formula; functional; remark; hole barrier from the first layer into the second [eV]
Si0.625Ge0.375/Si0.5625Ge0.4375 on Si0.25Ge0.75(001); ML-HSE06 + SOC; this method failed a lab check; 0.0
GaAs0.0625Sb0.9375/In0.875Al0.125P on InP(001); ML-HSE06 + SOC; this method failed a lab check; 1.3